Machine-learning estimates for materials that may not exist (not first-principles results)

We ran ML-r2SCAN+rVV10 on Ia-3 Mg3P2(100) on I-4 Cu2ZnSnS4(001), fit 2 (remark: this method failed a lab check) and found that its work of separation is 1.50 J/m².
When the V3Sb(110)/ZnSb(010) interface is calculated with ML-r2SCAN+rVV10 (remark: this method failed a lab check), the work of separation is 3.50 J/m².
We ran ML-r2SCAN+rVV10 on the CdZnTe2(100) [zincblende (110)]/V2AlC(0001) interface (remark: this method failed a lab check) and found that its work of separation is 2.46 J/m².
We ran ML-r2SCAN+rVV10 on the ZrB2(0001)/Ta2C(0001) interface (remark: this method failed a lab check) and found that its work of separation is 6.92 J/m².
When the Sn(110)/tetragonal BaTiO3(100) interface, fit 2 is calculated with ML-r2SCAN+rVV10 (remark: this method failed a lab check), the work of separation is 0.70 J/m².
When the rhombohedral Al2O3(01-12)/SrCeN2(10-14) interface is calculated with ML-r2SCAN+rVV10 (remark: this method failed a lab check), the work of separation is 1.88 J/m².
When the PtSi(101)/NiSi(011) interface, fit 3 is calculated with ML-r2SCAN+rVV10 (remark: this method failed a lab check), the work of separation is 2.86 J/m².
We ran ML-r2SCAN+rVV10 on the cubic GeTe(111)/SnO2(100) interface (remark: this method failed a lab check) and found that its work of separation is 0.56 J/m².
When the TiN(100)/Pd(100) interface is calculated with ML-r2SCAN+rVV10 (remark: this method failed a lab check), the work of separation is 2.67 J/m².
We ran ML-r2SCAN+rVV10 on the Ti6Ge5(010)/hexagonal BN(0001) interface (remark: this method failed a lab check) and found that its work of separation is 0.35 J/m².
We ran ML-r2SCAN+rVV10 on the WC(11-20)/Ni2Y(0001) [P6_3/mmc] interface (remark: this method failed a lab check) and found that its work of separation is 4.18 J/m².
When the LaGa2(10-11)/Ta5N6(0001) interface is calculated with ML-r2SCAN+rVV10 (remark: this method failed a lab check), the work of separation is 2.39 J/m².
We ran ML-r2SCAN+rVV10 on F-43m BN(110) on Aea2 Si2CN4(100) (remark: this method failed a lab check) and found that its work of separation is 1.36 J/m².
We ran ML-r2SCAN+rVV10 on the Ni2Ge(001)/TaNi2(110) interface (remark: this method failed a lab check) and found that its work of separation is 4.22 J/m².
We ran ML-r2SCAN+rVV10 on I-42m Zr3GeO8(101) on Pnma GeSe(100) (remark: this method failed a lab check) and found that its work of separation is 0.83 J/m².
When Fm-3m CdF2(111) on R-3c Cr2O3(0001) is calculated with ML-r2SCAN+rVV10 (remark: this method failed a lab check), the work of separation is 1.30 J/m².
We ran ML-r2SCAN+rVV10 on P-3m1 SrMg2Bi2(10-11) on Fd-3m Si(100), fit 3 (remark: this method failed a lab check) and found that its work of separation is 1.07 J/m².
When P42/mnm CoGa3(100) on P63/mmc Ta4AlC3(0001) is calculated with ML-r2SCAN+rVV10 (remark: this method failed a lab check), the work of separation is 3.76 J/m².
When the TaS2(0001)/Ga2AsP(112) [zincblende (110)] interface is calculated with ML-r2SCAN+rVV10 (remark: this method failed a lab check), the work of separation is 0.36 J/m².
When the Ti2GaC(0001)/AlNbO4(110) interface is calculated with ML-r2SCAN+rVV10 (remark: this method failed a lab check), the work of separation is 2.98 J/m².
We ran ML-r2SCAN+rVV10 on the LaSeF(10-10)/MgAl2C2(0001) interface (remark: this method failed a lab check) and found that its work of separation is 0.58 J/m².
When P6322 BaAl2O4(0001) on Pnma LaBO3(100) is calculated with ML-r2SCAN+rVV10 (remark: this method failed a lab check), the work of separation is 1.88 J/m².
We ran ML-r2SCAN+rVV10 on the Na(110)/ZnF2(110) interface (remark: this method failed a lab check) and found that its work of separation is 1.08 J/m².
We ran ML-r2SCAN+rVV10 on the RbMnF3(100)/rhombohedral MoS2(0001) interface (remark: this method failed a lab check) and found that its work of separation is 0.43 J/m².